Values estimated by a neural network for materials that may not exist (not simulated directly).

ML-r²SCAN+rVV10 predicts that the LaScO3(010)–Au(001) interface has an interfacial distance of 2.0 angstrom.
ML-r²SCAN+rVV10 gives the BaO(110)–Pb(001) interface an interfacial distance of 2.6 angstrom.